Estimates, from a fitted model

Parameter used for Ca2SrTeO6 — ML-estimated band gap: 3.82 electronvolts